formula, space group, system, theory, remark, trap level E_t − E_v (+/0) [eV]
Mg2Si2As3P, C2, Al on Mg's site, ML-r2SCAN with HSE06 band edges, further charges may be stable, 1.80